Learned estimates of DFT results for materials that may not exist.

tetragonal KNaZrSe<sub>3</sub> (P4/nmm) by ML-r²SCAN+rVV10 -> electron effective mass m* 0.6 m_0
Na2SrTa2O7 (I4/mmm) by ML-r2SCAN -> electron effective mass m* 0.5 m_0